ML-DFT-r2SCAN gives amorphous W–Y–B (74 at.% W, 16 at.% Y and 10 at.% B) (remark: a learned potential made the glass; the modulus is about 15% above a fully relaxed glass's) a modulus of elasticity of 145 GPa.
ML-DFT-r2SCAN predicts that amorphous Ca–Fe–Co (68 at.% Ca, 20 at.% Fe and 12 at.% Co) (remark: a learned potential made the glass; the modulus is about 15% above a fully relaxed glass's) has a modulus of elasticity of 23 GPa.